formula; space group; functional; remark; result
MgGa2S4; No. 227; ML-HSE; -; predicted band gap 2.57 eV
NdCuTeF; P4/nmm; ML-r2SCAN and HSE06; -; static dielectric constant 15.5
amorphous P54Si46 oxide; -; ML-r2SCAN with HSE06's shift; "a learned potential made the glass; this method failed a lab check"; predicted Tauc gap 7.61 eV
Al2O3(11-23) (R-3c)/Pd2Si(10-10) (P-62m) stack; -; ML-r2SCAN+rVV10; this method failed a lab check; work of separation 1.78 J/m²